Estimates from a network trained on simulations.

## MnSc2O4 (manganese scandium oxide) (space group Fd-3m, No. 227)
ML-HSE06 results
remark: without LO-TO splitting
top optical phonon: 635 cm-1

## Mg2Si2As3P (space group C2)
ML-r2SCAN results
remark: without LO-TO splitting
top optical phonon: 440 cm-1

## BaYCuSe3 (barium yttrium copper selenide) (space group Cmcm, No. 63)
ML-r2SCAN results
remark: without LO-TO splitting
top optical phonon: 204 cm-1

## Sr3Mg9Si8As16 (space group I-4, No. 82)
ML-r2SCAN results
remark: without LO-TO splitting
top optical phonon: 444 cm-1

## MgBeC (space group R3m)
ML-r2SCAN results
remark: without LO-TO splitting
top optical phonon: 836 cm-1

## Ho3GaSe2 (holmium gallium selenide) (space group Immm, No. 71)
ML-r2SCAN+rVV10 results
remark: without LO-TO splitting
top optical phonon: 207 cm-1

## KNaF4 (potassium sodium fluoride) (space group C2/c, No. 15)
ML-r2SCAN+U results
remark: without LO-TO splitting
top optical phonon: 510 cm-1

## CsLaS2 (cesium lanthanum sulfide) (space group P63/mmc, No. 194)
ML-r2SCAN+rVV10 results
remark: without LO-TO splitting
top optical phonon: 264 cm-1

## Cs2MnAs2Se6 (space group P21/c, No. 14)
ML-r2SCAN+rVV10 results
remark: without LO-TO splitting
top optical phonon: 294 cm-1

## Na5WSbSe8 (space group P-4, No. 81)
ML-r2SCAN+rVV10 results
remark: without LO-TO splitting
top optical phonon: 305 cm-1

## SrTaO2N (strontium tantalum oxynitride) (space group Cc, No. 9)
ML-r2SCANh results
remark: without LO-TO splitting
top optical phonon: 998 cm-1

## Ca3MgO4 (space group Cmmm)
ML-r2SCANh results
remark: without LO-TO splitting
top optical phonon: 534 cm-1